Calculated results with some random noise added

* zinc-blende GaP, complex of N occupying one P site and one N atom in place of a host P atom at nearest-neighbour separation: approximate HSE06 binding energy associated with N_P(0) + N_P(0) → N_P–N_P(0) -0.41 eV
* cubic BN, O on the N site paired with Si in place of one B atom: approximate HSE06 pair binding energy at total charge 0 1.73 eV
* monoclinic ZrO2, one C atom in place of a host O atom and N substituting for O on neighbouring sites: approximate HSE06 (remark: a level of C_O–N_O may be missing) energy released by the reaction C_O(+3) + N_O(-1) → C_O–N_O(+2) 2.36 eV
* monoclinic HfO2, nearest-neighbor pair of Si in place of one Hf atom and a Ca atom occupying a Hf site: approximate HSE06 (remark: the host may rearrange around Ca_Hf–Si_Hf(+1); a lower state of Ca_Hf–Si_Hf(+1) may be missing; the host may rearrange around Ca_Hf(0)) binding energy for E_F pinned at the host's own trapped hole's level 1.34 eV
* α-Al2O3, Zn on the Al site beside a Mg atom occupying an Al site: approximate HSE06 pair binding energy at total charge -2 -0.16 eV
* HfZrO4 (Pc), substitutional C on the O site adjacent to Y at a site normally held by Hf, an ordered alloy: approximate HSE06 association energy for C_O(-1) + Y_Hf(-1) → C_O–Y_Hf(-2) -0.21 eV
* wurtzite GaN (P63mc), first-neighbour pair formed by Si on the Ga sublattice and the As-on-N substitution: approximate HSE06 reaction energy gain for As_N(0) + Si_Ga(+1) → As_N–Si_Ga(+1) 0.1 eV
* diamond cubic Si, Ge in place of one Si atom next to a P_Si substitution: approximate HSE06 E_B (neutral) 0.52 eV
* A-type La2O3, F on O's site next to a vacancy of O: approximate HSE06 (remark: a level of v_O(-1) may be missing) binding energy (positive if they attract) (F_O(-1) + v_O(-1) → F_O–v_O(-2)) 0.49 eV
* 3C-SiC (F-43m), V_Si vacancy beside an Al_Si substitution: approximate HSE06 (remark: Al_Si–v_Si(-1) can rearrange into a lower defect; Al_Si–v_Si can rearrange into a lower defect; v_Si can rearrange into a lower defect) binding energy for E_F pinned at mid-gap -0.37 eV
* α-quartz SiO2 (P3221), B on Si's site next to interstitial Cu: approximate HSE06 binding energy (attraction positive) for B_Si(0) + Cu_i(+1) → B_Si–Cu_i(+1) 2.17 eV
* cubic Y2O3, first-neighbour pair formed by Ca on the Y sublattice and Si at a site normally held by Y: approximate HSE06 (remark: the host may rearrange around Ca_Y–Si_Y(+2)) complex binding energy for total charge +2 1.04 eV
* bixbyite In2O3, Si_In-Sn_In complex: approximate HSE06 binding energy (positive if they attract) (Fermi level at the host's own trapped hole's level) -0.43 eV
* β-Ga2O3, Al_Ga-Be_Ga complex: approximate HSE06 energy gain upon Al_Ga(0) + Be_Ga(+1) → Al_Ga–Be_Ga(+1) 0.13 eV